Estimated by a model fitted to DFT

According to surrogate HSE06, Nbᵢ migration in monoclinic aluminum oxide [C2/m] (θ-phase, q = +2) has a migration barrier of 1.55 eV.